Properties predicted by machine learning for materials that may not exist (not calculations).

Formula & Space group & Theory & Result \\
\hline
Hf2ThO6 & Immm & ML-DFT (r2SCAN) & r2SCAN high-frequency relative permittivity 4.67 \\
CdSe2O5 & C2/c & ML-DFT (r2SCAN) & ε_∞ 3.58 \\
LiHoSe2 & R-3m & ML-hybrid DFT (HSE06) & ε_∞ 5.88 \\
Ca4TbO(BO3)3 (TbCOB) & Cm & ML-hybrid DFT (HSE06) & ε_∞ 2.87 \\
double perovskite yttrium nickel manganite & - & ML-HSE06, on the structure from r²SCAN & ε_∞ 5.35 \\
Ho3AlSb4Pb6O21 & Fm-3m & ML-hybrid DFT (HSE06) & ε_∞ 4.95 \\
GaF3 (gallium(III) fluoride) & R-3c & ML-hybrid DFT (HSE06) & ε_∞ 2.16 \\
RbSiTe2 & P-1 & ML-r²SCAN and r²SCAN+rVV10 & ε_∞ 5.26 \\
K2ZnHfSe3S & Pm & ML-DFT (r2SCAN) & r2SCAN high-frequency relative permittivity 5.74 \\
MgBe3S4 & P-43m & ML-DFT (r2SCAN) & r2SCAN high-frequency relative permittivity 4.63 \\
La2ZnWO7 & Pm & ML-DFT (r2SCAN) & r2SCAN high-frequency relative permittivity 4.70 \\
Ba2TlSbS5 & Pnma & ML-DFT (r2SCAN) & r2SCAN high-frequency relative permittivity 5.95 \\
CaCu2GeSe4 & I-42m & ML-DFT (r2SCAN) & r2SCAN high-frequency relative permittivity 8.4 \\
LuSc3O6 & R-3 & ML-DFT (r2SCAN) & ε_∞ 4.12 \\
Cs2Ag2HfTe4 & C222 & ML-DFT (r2SCAN) & r2SCAN high-frequency relative permittivity 5.59 \\
C16H20O3 & P-1 & ML-DFT (r2SCAN) & ε_∞ 2.70 \\
Cs3LiPb4 & Cmcm & ML-r²SCAN and PBEsol+U & ε_∞ 10.9 \\
CsRbSc2O4 & P-6m2 & ML-hybrid DFT (HSE06) & ε_∞ 3.74 \\
Li(C4O4N2)(SCN) & P21 & ML-hybrid DFT (HSE06) & ε_∞ 2.82 \\
AgPbSI & Pmma & ML-r²SCAN and r²SCAN+rVV10 & ε_∞ 7.47 \\
CaCd3Si2C2O12 & P-1 & ML-hybrid DFT (HSE06) & ε_∞ 3.03 \\
MgGe2O5 & P-1 & ML-DFT (r2SCAN) & r2SCAN high-frequency relative permittivity 3.51 \\
MgBeP4O12 & C2221 & ML-r²SCAN+U and HSE06 & ε_∞ 2.35 \\
VGeO3 & C2/c & ML-r²SCAN+U and HSE06 & ε_∞ 4.11 \\